Approximate values: calculated results with some random noise added.

Result for a defect pair of chlorine on the sulfur site and a zinc vacancy defect in zinc-blende ZnS (F$\bar{4}$3m), approximate HSE level, binding energy of the complex (neutral defects, isolated defects minus complex): about 2.72 eV.
Result for a defect pair of aluminum on the magnesium site and titanium on the magnesium site in MgO (Fm$\bar{3}$m), approximate HSE level, (0/+) charge transition level below the CBM: about 0.05 eV.
Going by approximate r2SCAN with HSE06 band edges, the electron injection barrier for V$_{2}$C on top of Si(111) (remark: this method failed its lab check) should be about 0.4 eV.
For the interface of Al$_{0.75}$Ga$_{0.25}$As$_{0.8125}$P$_{0.1875}$ with AlAs, strained to GaAs (001), we find the approximate HSE06 with spin–orbit coupling conduction band step from the first layer to the second layer to be -0.24 eV.
For aluminum hopping between interstitial positions in bixbyite In$_{2}$O$_{3}$ (Ia$\bar{3}$, q = +3), the migration energy (E$_{m}$) for three-dimensional transport expected from approximate HSE is about 1.5 eV.
Within approximate HSE, the binding energy of the complex (neutral defects, isolated defects minus complex) for a defect pair of carbon on the oxygen site and silicon on the zirconium site in monoclinic ZrO$_{2}$ comes to 1.77 eV.
For a system consisting of a defect pair of nitrogen on the oxygen site and tungsten on the hafnium site in ZrHfO$_{4}$ (Pc, ordered arrangement of the alloy atoms) (remark: the host may rearrange around N_O–W_Hf(+7); N_O–W_Hf(+7) may not be converged; a level of N_O–W_Hf may be missing), the approximate r²SCAN metastable (6+/7+) charge transition level above the VBM is about -0.38 eV.
In approximate HSE, the binding energy of the complex (neutral defects, isolated defects minus complex) associated with a defect pair of scandium on the gallium site and a nitrogen vacancy defect in wurtzite GaN is about 1.01 eV.
We report the approximate HSE ΔE$_{seg}$ (GaAs bulk → interface) for O in place of As at the interface of Al0.25Ga0.75As on GaAs(001) (1.56×10¹⁴ per cm²) as -0.56 eV.
For Na in an interfacial interstitial site of the Ge-on-Si(001) heterostructure (1.69×10¹⁴ cm⁻²), the approximate r²SCAN partitioning energy (bulk Ge minus bulk Si) is about -0.23 eV.
For Sn substituting for Si in plane 3 (site 1, 4 Si neighbors) at the a-Ti$_{0.50}$Si$_{0.50}$/Si interface, sample 17, the impurity segregation energy from the bulk at the approximate HSE06 with spin–orbit coupling level of theory is 0.32 eV.
